Machine-learning estimates, not calculations

TbZn(100)/monoclinic BiVO4(010) by ML-predicted r2SCAN+rVV10 (remark: this method failed a lab check: work of separation) → ideal work of separation 3.6 J m-2
V6Si5(110)/HfW2(111) by ML-predicted r2SCAN+rVV10 → ideal work of separation 5.2 J m-2
TaB2(10-11)/PbS(100) by ML-predicted r2SCAN+rVV10 (remark: this method failed a lab check: work of separation) → ideal work of separation 1.25 J m-2
Ti2AlN(0001)/FeNi(001) by ML-predicted r2SCAN+rVV10 → ideal work of separation 5.11 J m-2
Ccce AuSn4(010) on Pnma TiB(001) by ML-predicted r2SCAN+rVV10 → ideal work of separation 2.81 J m-2
SrO(100)/K2HgO2(001) by ML-predicted r2SCAN+rVV10 → ideal work of separation 0.26 J m-2
Al3Sc(111) on top of tugarinovite-type MoO2(−101) by ML-predicted r2SCAN+rVV10 (remark: this method has passed no lab check, and failed one on pairs that react) → ideal work of separation 2.58 J m-2
NiSi(111)/Pm(0001) by ML-predicted r2SCAN+rVV10 → ideal work of separation 3.44 J m-2
TiB2(0001)/tetragonal ZrO2(101) by ML-predicted r2SCAN+rVV10 (remark: this method failed a lab check: work of separation) → ideal work of separation 2.71 J m-2
P42/mnm MoO2(100) on P4/mmm PdHg(110) by ML-predicted r2SCAN+rVV10 → ideal work of separation 0.83 J m-2
Pd(110)/HoRh(110) by ML-predicted r2SCAN+rVV10 → ideal work of separation 3.9 J m-2
Gd2BiO2(101)/HfS3(001) by ML-predicted r2SCAN+rVV10 (remark: this method failed a lab check: work of separation) → ideal work of separation 1.02 J m-2
RuSi(110)/HgCdTe2(112) [zincblende (110)] by ML-predicted r2SCAN+rVV10 → ideal work of separation 1.52 J m-2
CaZn2P2(10-11)/OsAl2(110) by ML-predicted r2SCAN+rVV10 → ideal work of separation 1.49 J m-2
Hf(0001) on B-ended HfB2(0001) (aluminium diboride structure) by ML-predicted r2SCAN+rVV10 (remark: this method has passed no lab check, and failed one on pairs that react) → ideal work of separation 7.71 J m-2
V3Si(110)/TiAl(110) by ML-predicted r2SCAN+rVV10 → ideal work of separation 3.84 J m-2
Ag2O(100)/RbBr(100) by ML-predicted r2SCAN+rVV10 → ideal work of separation 0.81 J m-2
Pnma SrNbO3(010) on Fm-3m VN(100) by ML-predicted r2SCAN+rVV10 → ideal work of separation 2.89 J m-2
Pb(111) on top of matlockite-type LaOBr(001) by ML-predicted r2SCAN+rVV10 (remark: this method failed a lab check: a work of adhesion's change between two substrates) → ideal work of separation 0.29 J m-2
CoGe2(111)/VB2(10-12) by ML-predicted r2SCAN+rVV10 → ideal work of separation 3.22 J m-2
CrO2(100)/GaO2H(100) by ML-predicted r2SCAN+rVV10 (remark: this method failed a lab check: work of separation) → ideal work of separation 1.68 J m-2
LaSeF(10-12)/Sb2Te3(0001) by ML-predicted r2SCAN+rVV10 → ideal work of separation 0.4 J m-2
P6/mmm TaB2(10-11) on I41md TaP(101) by ML-predicted r2SCAN+rVV10 → ideal work of separation 2.87 J m-2
Ta2Te3(20-1)/Rh(111) by ML-predicted r2SCAN+rVV10 → ideal work of separation 1.47 J m-2